According to ML-r2SCAN+rVV10, amorphous Zr<sub>0.48</sub>Hf<sub>0.29</sub>Al<sub>0.23</sub>O<sub>x</sub>N<sub>y</sub> (N/(N+O) = 0.1) (remark: a learned potential made the glass) has a Young's modulus of 148 GPa. At the ML-DFT (r2SCAN) level, the (100) face of tetragonal Sm<sub>2</sub>Pd<sub>2</sub>Zn [#127] shows a surface energy γ of 1.22 J m-2. At the ML-DFT (r2SCAN) level, an amorphous SiO<sub>2</sub>/HfO<sub>2</sub> stack with an oxide layer whose cations are 75% europium and 25% magnesium (remark: a learned potential made the glass; this method failed a lab check; the HfO2 is largely crystalline) shows a shift in threshold voltage of -0.402 V. According to ML-r2SCAN+rVV10, amorphous Al<sub>0.6</sub>Hf<sub>0.3</sub>Zr<sub>0.1</sub>O<sub>1.7</sub> (remark: a learned potential made the glass) has a Young's modulus of 153 GPa. At the ML-r2SCAN+rVV10 with HSE06 band edges level, the interface between Al(001) and lithiophosphate-structured Li<sub>3</sub>PO<sub>4</sub>(110) shows a Schottky barrier Φ<sub>n</sub> of 4.06 eV. At the ML-r2SCAN+rVV10 level, an orthorhombic BaZnF<sub>4</sub>(010)/orthorhombic SrTa<sub>2</sub>O<sub>6</sub>(001) junction (remark: this method failed a lab check) shows a work of separation W<sub>sep</sub> of 0.85 J m-2. At the ML-r2SCAN+rVV10 level, Cs2Si3Sb2Se10 [P-6m2] shows an electron effective mass m* of 0.66 mₑ. At the ML-hybrid DFT (HSE06) level, orthorhombic Ca<sub>2</sub>MoO<sub>4</sub> [#61] shows an ε<sub>∞</sub> of 4.46.